According to ML-r2SCAN with HSE06 band edges, an Al-on-Ge substitution (AlGe) in As1 Cd1 Ge1 P1 (I2_12_12_1) (defect formation energy minimized over growth conditions) (remark: further charges may be stable) has a formation energy (charge 0, Fermi level at VBM) of 0.8 eV.

At the ML-r2SCAN with HSE06 band edges level, interstitial Mg in Mg3ScN3 (P31) (in the growth that favours it most) (remark: further charges may be stable) shows a formation energy (charge 0, Fermi level at VBM) of 4.3 eV.